Rough figures, taken from calculations and perturbed at random

## monoclinic Ga2O3, nearest-neighbor N_O–Sn_Ga pair
approximate HSE06 results
charge-state transition level (+/0) referenced to the VBM: 1.8 eV

## monoclinic HfO2 in P21/c, interstitial F
approximate HSE06 results
remark: the host may rearrange around F_i(0); F_i can rearrange into a lower defect
charge-state transition level (0/-) referenced to the VBM: 0.61 eV

## beta-Si3N4 in P63/m, B on Si's site next to Ti on Si's site
approximate HSE06 results
charge-state transition level (0/-) referenced to the VBM: 1.01 eV

## 4H-SiC in P63mc, Be on Si's site next to P on C's site
approximate HSE06 results
charge-state transition level (+/0) referenced to the VBM: -0.1 eV